Estimates, from a fitted model

# ML-estimated hardness [gigapascals]; ML-estimated bulk modulus B [GPa]
MoCl6 = 1.03 11.3